Properties predicted by machine learning for known or invented materials:

FeCoTe2 (space group #7) by ML-hybrid DFT (HSE06) -> electronic permittivity 11.5
ZnRb2GeSe4 (space group #121) by ML-r2SCANh -> electronic permittivity 4.67
SrZnTi2O6 (space group C2/c) by ML-r2SCAN+U and HSE06 -> electronic permittivity 3.51
Ba4Mg3F14 (space group P-62m) by ML-hybrid DFT (HSE06) -> electronic permittivity 2.23